Output of a DFT surrogate (not simulated directly):

Ca5Ga6O14 (space group Cmc21) by ML-r2SCAN, quasi-harmonic to first order -> mean linear thermal expansion coefficient at 300 K from r2SCAN 6.6 ppm/K
orthorhombic W2Mg (space group Pnma) by ML-r2SCAN, quasi-harmonic to first order -> mean linear thermal expansion coefficient at 300 K from r2SCAN 7.5 ppm/K